Properties predicted by machine learning for real and hypothetical materials.

At the ML-r2SCAN meta-GGA level, Ca<sub>3</sub>Zn<sub>2</sub>Ga intermetallic in P4/mmm shows a reflectance (650 nm) of 59.1 %.
At the ML-r2SCAN meta-GGA level, Bi6GeP2S3 in C2/m shows a reflectance (650 nm) of 55.6 %.
According to ML-r2SCAN meta-GGA, Ba2NiIr3Bi4 in P-4m2 has a reflectance (650 nm) of 51.0 %.
According to ML-r2SCAN+rVV10, Ca3Au2Sn2P4 in P-3m1 has a reflectance (650 nm) of 41.2 %.
At the ML-r2SCAN meta-GGA level, ScPd<sub>4</sub>Hg<sub>2</sub> intermetallic in P6<sub>3</sub>mc shows a reflectance (650 nm) of 55.3 %.
At the ML-r2SCAN meta-GGA level, yttrium nickel gallium germanide (YNi<sub>2</sub>GaGe) in P4/nmm shows a reflectance (650 nm) of 54.7 %.
According to ML-r2SCAN meta-GGA, ScMnFeCo intermetallic in P2/m has a reflectance (650 nm) of 55.5 %.
At the ML-r2SCAN meta-GGA level, Sn2IrPt in P4/mmm shows a reflectance (650 nm) of 56.8 %.
At the ML-r2SCAN meta-GGA level, Sc2Cd3Pd2 in C2/m shows a reflectance (650 nm) of 58.7 %.
According to ML-r2SCAN meta-GGA, Mg<sub>3</sub>Pd<sub>2</sub> intermetallic in R-3 has a reflectance (650 nm) of 77.9 %.
According to ML-r2SCAN meta-GGA, Al<sub>4</sub>IrMg<sub>6</sub>Pt<sub>3</sub>Ti<sub>2</sub> in P2<sub>1</sub>/m has a reflectance (650 nm) of 58.9 %.
According to ML-r2SCAN meta-GGA, ScCaAu<sub>4</sub>Zn<sub>2</sub> intermetallic in P4/mmm has a reflectance (650 nm) of 78.4 %.